Predictions of a model fitted to DFT for materials that may not exist (not calculations).

* SrMgF4 (strontium magnesium tetrafluoride) [Cmc2_1], substitutional S impurity at the F site: ML-r2SCAN with HSE06 band edges (remark: further charges may be stable) transition level above valence band (+1/0) 3.60 eV
* Zr3Ni4Bi4 [P-43m], antisite Bi on the Ni sublattice: ML-r2SCAN with HSE06 band edges (remark: further charges may be stable) transition level above valence band (+1/0) 0.54 eV
* GaF3 (gallium trifluoride) [R-3c], missing F atom: ML-HSE (remark: further charges may be stable) transition level above valence band (+1/0) 6.17 eV
* BeO (beryllia) [P6_3mc], substitutional Cl impurity at the O site: ML-HSE (remark: further charges may be stable) transition level above valence band (+1/0) 7.85 eV
* Sr2LaScO5 [P2_1/c], substitutional Al impurity at the Sc site: ML-r2SCAN with HSE06 band edges (remark: further charges may be stable) transition level above valence band (+1/0) 0.65 eV
* ordered Ge0.5Si0.5O2 [P3_121], substitutional I impurity at the O site: ML-HSE (remark: further charges may be stable) transition level above valence band (+1/0) 4.76 eV
* BiRuSe [P2_1/c], interstitial H: ML-HSE (remark: further charges may be stable) transition level above valence band (+1/0) 0.92 eV
* CaAl2Te4 [P4/nbm], Pm on Ca's site: ML-r2SCAN+rVV10 with HSE06 band edges (remark: further charges may be stable; 4f levels left out) transition level above valence band (+1/0) 1.94 eV
* GaP [F-43m], Be on Ga's site: ML-r2SCAN with HSE06 band edges (remark: further charges may be stable) transition level above valence band (+1/0) 0.01 eV
* Mg3Tl2CdHgS6 [I-42m], substitutional Ho impurity at the Mg site: ML-r2SCAN+rVV10 with HSE06 band edges (remark: further charges may be stable; 4f levels left out) transition level above valence band (+1/0) 1.86 eV
* ScSiSe3 [R-3], substitutional B impurity at the Se site: ML-r2SCAN+rVV10 with HSE06 band edges (remark: further charges may be stable) transition level above valence band (+1/0) 0.87 eV
* Ca6HfO8 [Fm-3m], substitutional Ta impurity at the Hf site: ML-r2SCAN with HSE06 band edges (remark: further charges may be stable) transition level above valence band (+1/0) 4.91 eV
* Cu2MgSiTe4 [I-42m], antisite Mg on the Cu sublattice: ML-r2SCAN+rVV10 with HSE06 band edges (remark: further charges may be stable) transition level above valence band (+1/0) 1.51 eV
* CsLaS2 [R-3m], interstitial Cs: ML-r2SCAN+rVV10 with HSE06 band edges (remark: further charges may be stable) transition level above valence band (+1/0) 3.19 eV
* CH8N10 [P-1], substitutional B impurity at the N site: ML-HSE (remark: further charges may be stable) transition level above valence band (+1/0) 1.54 eV
* Ag2ZnGeS4 [I-4], substitutional Sb impurity at the Ge site: ML-HSE (remark: further charges may be stable) transition level above valence band (+1/0) 1.34 eV